Q: What does ML-DFT-r2SCAN give for Fe₇₁B₁₄W₈Cr₇ amorphous alloy (remark: a learned potential made the glass)?
A: The average bond length d_avg is 2.54 angstrom.

Q: What does ML-r2SCAN+rVV10 give for a-P₂O₅-WO₃ (molar ratio 52.7:47.3) (remark: a learned potential made the glass)?
A: The average bond length d_avg is 1.74 angstrom.

Q: What does ML-r2SCAN+rVV10 give for a-Bi₃₆S₃₂Ge₂₁Zn₁₁ (remark: a learned potential made the glass)?
A: The average bond length d_avg is 2.60 angstrom.

Task: estimate the ML-r2SCAN+rVV10 result for a-Te₇₂S₂₁Sb₇ (remark: a learned potential made the glass).
Answer: average bond length d_avg 2.71 angstrom

Task: estimate the ML-DFT-r2SCAN result for Fe₉₃Al₇ amorphous alloy (remark: a learned potential made the glass).
Answer: average bond length d_avg 2.59 angstrom

Task: estimate the ML-r2SCAN+rVV10 result for a-Al₅₅N₄₅ (2.618 g/cc) (remark: a learned potential made the glass).
Answer: average bond length d_avg 1.84 angstrom

Q: What does ML-r2SCAN+rVV10 give for amorphous Sn2S56Te42 (remark: a learned potential made the glass)?
A: The average bond length d_avg is 2.46 angstrom.

Task: estimate the ML-r2SCAN+rVV10 result for a-K₂O-B₂O₃-SiO₂-Al₂O₃ (molar ratio 44.3:22.6:26.1:7) (remark: a learned potential made the glass).
Answer: average bond length d_avg 2.37 angstrom